formula, symmetry, system, functional, remark, result
K₂La₅In₂Te₆, No. 164, -, ML-r2SCAN meta-GGA, -, C13 22 GPa
Tl₃Sc₅O₁₂, No. 230, at 300 K, ML-r2SCAN meta-GGA, -, % of heat-carrying phonon scattering from 4ph processes 11.5
VOF₃, No. 76, -, ML-r²SCAN+U, -, highest longitudinal-optic mode frequency at the Brillouin zone centre 1095 cm-1
Fr₂MoBr₅Cl, No. 42, -, ML-r²SCAN+U+rVV10, -, CB1–CB2 separation within the CBM spin channel 1.37 eV
Pt2Au, P-3m1, -, ML-optB86b-vdW, -, net magnetic moment μ 0.000 μB per atom
"Ga₀.₀₆₂₅Al₀.₉₃₇₅Sb/Ga₀.₇₅Al₀.₂₅Sb heterojunction, strained to GaSb (001)", -, -, ML-HSE06 with spin–orbit coupling, -, estimated bandgap of Al₀.₉₃₇₅Ga₀.₀₆₂₅Sb 1.42 eV
Ca2Al2O5, Ima2, Mg on Al's site, ML-HSE06 hybrid DFT, further charges may be stable, Ec − ε(0/−) 4.50 eV
Sr₂RhCu₃Ga₄, No. 115, -, ML-r2SCAN meta-GGA, -, interband ε2 at 1.25 eV 29.3
"ScSe(100) deposited on Ni₃Sn₄(001), fit 3", -, -, ML-r²SCAN+rVV10, -, contact potential -1.33 eV
Ba₃FeAsO₇, No. 2, -, ML-r²SCAN+U shifted to the HSE06 gap, -, Δn(589 nm) 0.053
Al9B2Rh3O21, P-4, -, ML-r2SCAN meta-GGA, -, electron eff. mass (ab plane) 3.7 mₑ
TaPt₅, No. 12, -, ML-r2SCAN meta-GGA, -, "resistivity × MFP, worst axis 17.3 ×10⁻¹⁶ Ω m²"